Task: estimate the ML-r2SCAN+rVV10 result for a (301) slab of beryllium monosulfide in P4₂/mnm, #136.
Answer: specific surface energy 0.70 J/m²

Q: What does ML-HSE06 give for the (100) surface of Ag2SiO3 in P21/m (from the bulk band edges)?
A: The valence band maximum below the vacuum level is 6.30 eV.

Q: What does ML-r2SCAN give for Mg8Co20Pd12Pt3Au2 in C2/m?
A: The estimated electronic band gap is 0.00 eV.

Q: What does ML-r2SCAN give for a (010) slab of La₂Pd₄Ga₃ in Cmce, #64?
A: The specific surface energy is 1.10 J/m².

Task: estimate the ML-r2SCAN+rVV10 result for MgZr₂Ga₄ in Cmcm, #63.
Answer: shear modulus 55 GPa

Task: estimate the ML-r2SCAN with HSE06's shift result for amorphous Te₀.₆As₀.₁₅Sb₀.₁₄Ge₀.₁₁ (remark: a learned potential made the glass; this method failed a lab check).
Answer: estimated Tauc gap 0.63 eV

Q: What does ML-HSE06 give for AlCuO₃ in R3̄c, #167?
A: The electronic part of the relative permittivity (εel) is 7.30.

Task: estimate the ML-GW (G0W0@HSE06) result for VGaO₄ in I4̄, #82.
Answer: estimated electronic band gap 7.01 eV